Surrogate-model predictions

{"compound": "ScRh3(100) [Pm-3m] on a Hf5Ge3(10-10) [P63/mcm] substrate", "method": "ML-predicted r2SCAN+rVV10", "interface separation energy [J m⁻²]": 5.57}
{"compound": "P-6m2 ZrTe(10-11) on P63/m Nb3Te4(10-10)", "method": "ML-predicted r2SCAN+rVV10", "interface separation energy [J m⁻²]": 1.65}
{"compound": "Ru5Si3(110) [Pbam] on a ThRh3(110) [Pm-3m] substrate", "method": "ML-predicted r2SCAN+rVV10", "interface separation energy [J m⁻²]": 4.93}
{"compound": "NbP(001) [I41md] on a NaBr(110) [Fm-3m] substrate", "method": "ML-predicted r2SCAN+rVV10", "remark": "this method failed a lab check: work of separation", "interface separation energy [J m⁻²]": 0.81}
{"compound": "Pm-3m SrMg(100) on P4/mmm TiAl(110)", "method": "ML-predicted r2SCAN+rVV10", "interface separation energy [J m⁻²]": 1.92}
{"compound": "La(0001) [P63/mmc] on an Ir2P(110) [Fm-3m] substrate", "method": "ML-predicted r2SCAN+rVV10", "interface separation energy [J m⁻²]": 3.75}
{"compound": "ZnS(110) [F-43m] on a CuPN2(101) [I-42d] substrate", "method": "ML-predicted r2SCAN+rVV10", "interface separation energy [J m⁻²]": 0.85}
{"compound": "HfRu(100) [Pm-3m] on a PtSb(10-10) [P63/mmc] substrate", "method": "ML-predicted r2SCAN+rVV10", "interface separation energy [J m⁻²]": 3.37}
{"compound": "P42/mnm RuO2(101) on P6/mmm ThIr5(0001)", "method": "ML-predicted r2SCAN+rVV10", "interface separation energy [J m⁻²]": 3.51}
{"compound": "Fd-3m LaRh2(110) on I-42d CuInTe2(110)", "method": "ML-predicted r2SCAN+rVV10", "remark": "this method failed a lab check: work of separation", "interface separation energy [J m⁻²]": 2.03}
{"compound": "P-6m2 MoP(0001) on Pm-3m SrMg(100)", "method": "ML-predicted r2SCAN+rVV10", "interface separation energy [J m⁻²]": 2.53}
{"compound": "lithium niobate-type LiTaO3(11−20)–W(110) interface", "method": "ML-predicted r2SCAN+rVV10", "remark": "this method failed a lab check: a work of adhesion's change between two substrates", "work of interfacial separation per unit area [J m⁻²]": 2.14}
{"compound": "CaSnO3(100) [Pnma] on a Si3Ge(112) [P-4m2] [diamond structure (110)] substrate", "method": "ML-predicted r2SCAN+rVV10", "interface separation energy [J m⁻²]": 2.43}
{"compound": "NbB2(10-11) [P6/mmm] on a LaYO3(001) [Pnma] substrate", "method": "ML-predicted r2SCAN+rVV10", "remark": "this method failed a lab check: work of separation", "interface separation energy [J m⁻²]": 1.6}
{"compound": "P6/mmm CoSn(0001) on P-3m1 SrMg2Sb2(0001)", "method": "ML-predicted r2SCAN+rVV10", "remark": "this method failed a lab check: work of separation", "interface separation energy [J m⁻²]": 1.63}
{"compound": "Pt(001) on CoSi2(110) (fluorite structure)", "method": "ML-predicted r2SCAN+rVV10", "remark": "this method has passed no lab check, and failed one on pairs that react", "work of interfacial separation per unit area [J m⁻²]": 4.75}